Formula, Space group, System, Functional, Ionization potential [eV]
Tl2CS3, P42/mmc, "(101) surface, from the bulk band edges", ML-r2SCAN+rVV10, 4.93
Ca4MgZn3C8O24 (21-31), R-3, from the bulk band edges, ML-HSE, 7.71
CaMg5Bi4 (10-13), P-3m1, from the bulk band edges, ML-r²SCAN, 3.91
BeSrZnP2, P-3m1, "(10-12) surface, from the bulk band edges", ML-r2SCAN+rVV10, 3.78
MnI2 (10-10), P-3m1, from the bulk band edges, ML-r2SCAN+U+rVV10, 6.65
NbO(PO4), I-4m2, "(001) surface plane, from the bulk band edges", ML-r²SCAN, 8.95
KTl3Cu2As2O8 (001), P2_1, from the bulk band edges, ML-HSE, 5.45
Ca3(AsSe4)2 (10-11), R-3m, from the bulk band edges, ML-r²SCAN, 5.18
RbSbIF3 (001), P-1, from the bulk band edges, ML-r²SCAN, 6.22
Na3LiP16N12O24 (100), Cm, from the bulk band edges, ML-HSE, 7.81
CoRhPN4 (010), P-1, from the bulk band edges, ML-HSE, 6.00
Ba3P6O6N8 (0001), P-3, from the bulk band edges, ML-r²SCAN, 3.72
HgScIO6, P-31c, "(0001) surface, from the bulk band edges", ML-r²SCAN, 7.34
TlSn2Cl5, C2/m, "(010) surface, from the bulk band edges", ML-r2SCAN+rVV10, 6.33
C16H15FO4 (001), P-1, from the bulk band edges, ML-r2SCAN+rVV10, 5.48
Rb8Li8Mg7CrO16, P1, "(100) surface, from the bulk band edges", ML-r²SCAN, 1.82